Within ML-DFT-r2SCAN, Zr₂AuC [Cmcm, #63] is found to have an absorption of a small sphere in water (700 to 1350 nm) of 6.24 μm²/μm³.
Ni₃Ti₂Zn₂ [C2/m, #12] was studied in ML-DFT-r2SCAN, where its absorption of a small sphere in water (700 to 1350 nm) equals 4.64 μm²/μm³.
Within ML-DFT-r2SCAN, Sr2V3GePd3Pt [P-4m2] is found to have an absorption of a small sphere in water (700 to 1350 nm) of 5.53 μm²/μm³.
Ba₂Sr₂Ga₁₅CoAg₁₂ [P4̄m2, #115] was studied in ML-DFT-r2SCAN, where its absorption of a small sphere in water (700 to 1350 nm) equals 3.83 μm²/μm³.
ScMg₈Au₆ [R3̄, #148] was studied in ML-DFT-r2SCAN, where its absorption of a small sphere in water (700 to 1350 nm) equals 5.97 μm²/μm³.
Within ML-r2SCAN+rVV10, K₈SnN₂ [Immm, #71] is found to have an absorption of a small sphere in water (700 to 1350 nm) of 18.7 μm²/μm³.
TiPtPd₂ [P4/mmm, #123] was studied in ML-DFT-r2SCAN, where its absorption of a small sphere in water (700 to 1350 nm) equals 1.72 μm²/μm³.
Mg₈CuAu₂ [C2/m, #12] was studied in ML-DFT-r2SCAN, where its absorption of a small sphere in water (700 to 1350 nm) equals 2.80 μm²/μm³.